Neural-network predictions for known or invented materials (not simulated directly)

compound  symmetry  method  permittivity at 633 nm (ε2)
Ga5MgYBa2  P3m1, no. 156  ML-r2SCAN  20.3
Mg3Sr2Sb3  P63/mcm  ML-r2SCAN  6.0
Y2MgAu4Si3  P-4m2  ML-r2SCAN  15.5
Zn2Pt2TiCa  P-3m1, no. 164  ML-r2SCAN  19.0
Mg3Al4Sn2  C2/m  ML-r2SCAN  37.8
Ir28NiCuNb2  Cmmm, no. 65  ML-r2SCAN  38.4
BiSn2Pt3  Cmcm, no. 63  ML-r2SCAN  16.9
Li5Ge2  R-3m, no. 166  ML-r2SCAN  6.9
Co5TaMn4  P4/mmm, no. 123  ML-r2SCAN  17.7
Sn4As3Te  C2/m  ML-r2SCAN+rVV10  44.0
La2Zn3GaAu4  P-4m2  ML-r2SCAN  15.4
PdCo2TiScS5  C2/m, no. 12  ML-r2SCAN  13.4
Zn4Ir13Ta6  Im-3m, no. 229  ML-r2SCAN  24.8
Pd2BiCa  I41/amd, no. 141  ML-r2SCAN+rVV10  15.5
Al2MnPt  P4mm, no. 99  ML-r2SCAN  18.0
Ni3FeB  C2/m  ML-r2SCAN  22.3
Bi6W6C  Fd-3m, no. 227  ML-r2SCAN  23.2
ZrCaPdCu  Amm2  ML-r2SCAN  14.0
Co17YLa  R3m, no. 160  ML-r2SCAN  23.2
Ag2P  I-4m2  ML-r2SCAN  9.3
AlNi2Y6  Immm, no. 71  ML-r2SCAN  18.4
Pd6HfSc5  Cmmm, no. 65  ML-r2SCAN  6.2
Ga3Ni4Ca2Si  P-4m2, no. 115  ML-r2SCAN  13.5
Tc2ErAs2  I4/mmm, no. 139  ML-r2SCAN  14.9